Predictions of a model fitted to DFT (not calculations).

| compound | symmetry | case | method | remark | result |
|---|---|---|---|---|---|
| Fm-3m LiF(100) on Pnnm RuSb2(110) | - | - | ML-r²SCAN+rVV10 with HSE06 band edges | - | valence band step from RuSb2 to LiF -4.60 eV |
| Zn3BeS4 | I-42m | Ni_Zn | ML-HSE | further charges may be stable | (0/-) level relative to the valence band maximum 2.25 eV |
| AuCu/Si(001) | - | - | ML-r²SCAN with HSE06 band edges | this method failed a lab check | n-SBH 0.62 eV |
| (321) Al3Ge7 surface | Im-3m | - | ML-r²SCAN | - | surface energy per unit area 0.52 J/m2 |
| cubic PdCu3(110)/tetragonal ZnSnP2(100) | - | - | ML-r²SCAN+rVV10 with HSE06 band edges | this method failed a lab check | n-SBH 1.03 eV |
| gallium aluminum yttrium tantalum oxide glass (Al/(Ga+Al+Y+Ta) = 0.33, Y/(Ga+Al+Y+Ta) = 0.21, Ta/(Ga+Al+Y+Ta) = 0.11) | - | - | ML-r²SCAN | a learned potential made the glass | form. energy -2.95 eV per atom |
| crystalline Y3MoC4 on amorphous HfO2 with 7 O/nm² between them | - | - | ML-r²SCAN | a learned potential made the glass | work per unit area to separate the interface without relaxation 2.94 J/m2 |
| V8Tc2Sn2PbO22 | C2/m | - | ML-r²SCAN, without spin-orbit coupling, over all directions | - | average electron effective mass 8.1 m_0 |
| C16H21BrO | P21 | - | ML-r²SCAN | - | static dielectric constant ε0 3.67 |
| (103) Sc4CSb2 surface | I4/mmm | - | ML-r²SCAN | - | surface energy per unit area 1.09 J/m2 |
| Ba4Al7NiPt4 | Pmma | - | ML-r²SCAN | - | shear modulus G 28.2 GPa |
| AcPdRuO6 | P-31c | Pd diffusion via vacancies, ion charge: 2, path: the easiest | ML-r²SCAN on a learned potential's paths | - | migration energy barrier 2.24 eV |
| (001) CdGeP2 surface | I-42d | from the bulk band edges | ML-HSE | - | valence band maximum below the vacuum level 5.69 eV |
| (111) ScS surface | Fm-3m | - | ML-r²SCAN+rVV10 | - | surface energy per unit area 1.45 J/m2 |
| SiHfON glass (19.2 at.% Si, 15.7 at.% Hf, 56 at.% O and 9.1 at.% N) | - | - | ML-r²SCAN+rVV10 | a learned potential made the glass | modulus of elasticity 108 GPa |
| a-SiO2/a-HfO2 (oxide layer: 75% Y + 25% Sm) | - | - | ML-r²SCAN | a learned potential made the glass; this method failed a lab check; the HfO2 is largely crystalline | Vt shift -0.420 V |